A fitted model's guesses for materials that may not exist

ML-r²SCAN+U shifted to the HSE06 gap run on Co3O7V (space group R3m) finished: refractive index at 589 nm (across c) = 2.58